Surrogate-model predictions (not simulated directly):

Ba3CaMg7Te11 (R3)
functional: ML-DFT-HSE06
high-frequency relative permittivity: 5.61

CaInF5 (C2/c)
functional: ML-DFT-r2SCAN
high-frequency relative permittivity: 2.04

ordered Ba0.2Sr0.8Te (I4/mmm)
functional: ML-DFT-HSE06
high-frequency relative permittivity: 5.30

Sr4TeO3 (P4/mcc)
functional: ML-r²SCAN and r²SCAN+rVV10
high-frequency relative permittivity: 4.21

Sr2BiGa3O8 (P3m1)
functional: ML-DFT-HSE06
high-frequency relative permittivity: 3.41

SnGe2Cl6 (Cm)
functional: ML-HSE06, on the structure from r²SCAN+rVV10
ε∞ (HSE06): 3.97

La3V2Cu2O10 (P-1)
functional: ML-DFT-HSE06
high-frequency relative permittivity: 6.10

KCuCO3 (C2/m)
functional: ML-r²SCAN and r²SCAN+rVV10
high-frequency relative permittivity: 2.88

CH3CoNa3O7P2 (P21/m)
functional: ML-r²SCAN and r²SCAN+rVV10
high-frequency relative permittivity: 2.57

PtAlNbO6 (Pnc2)
functional: ML-r²SCAN and HSE06
high-frequency relative permittivity: 5.55

Si3Zr4TiO16 (I-4m2)
functional: ML-DFT-r2SCAN
high-frequency relative permittivity: 4.36

Ca2YbCd2As2Se2 (R-3m)
functional: ML-DFT-r2SCAN
ε_elec from r2SCAN: 9.5

Lu4Be3Zn2S3O8 (P2/c)
functional: ML-DFT-r2SCAN
ε_elec from r2SCAN: 4.48

LiCo2Sb2F16 (P1)
functional: ML-r²SCAN+U+rVV10 and HSE06
high-frequency relative permittivity: 2.33

BaMnMo7O14 (I41/acd)
functional: ML-DFT-HSE06
high-frequency relative permittivity: 6.58

C9H7I2Mo (P-1)
functional: ML-DFT-r2SCAN
high-frequency relative permittivity: 4.13

ZrGeBi24Se20O20 (I23)
functional: ML-HSE06, on the structure from r²SCANh
ε∞ (HSE06): 9.4

La2MgCu6Se6S (P-1)
functional: ML-r²SCAN and r²SCAN+rVV10
high-frequency relative permittivity: 9.4

Ca2SrO3 (P-3m1)
functional: ML-DFT-r2SCAN
high-frequency relative permittivity: 3.50

BaSn2S3 (C2/c)
functional: ML-r²SCAN+rVV10 and PBEsol+U
high-frequency relative permittivity: 9.3

CuCd2AlS4 (I-4)
functional: ML-DFT-HSE06
high-frequency relative permittivity: 5.33

NaBeAsO4 (Pnma)
functional: ML-r²SCANh
high-frequency relative permittivity: 2.62

FeBi5O9 (Cm)
functional: ML-DFT-HSE06
high-frequency relative permittivity: 5.54

KFeTe2O8 (C2/c)
functional: ML-DFT-HSE06
high-frequency relative permittivity: 3.53